Estimates for ideal, clean interfaces

Compound & Functional & Remark & Ideal work of separation [J m-2] \\
\hline
P43212 Cu2S(100) on F-43m GaN(110) & surrogate r²SCAN+rVV10 & - & 0.7 \\
film of cubic YPt$_3$(110) on cubic LuRh$_2$(110) & surrogate r²SCAN+rVV10 & - & 4.4 \\
film of tetragonal WSi$_2$(101) on orthorhombic BaGeO$_3$(001) & surrogate r²SCAN+rVV10 & this method failed a lab check: work of separation & 0.8 \\
film of hexagonal MoN(11$\bar{2}$0) on cubic Ge(110) & surrogate r²SCAN+rVV10 & this method failed a lab check: work of separation & 2.3 \\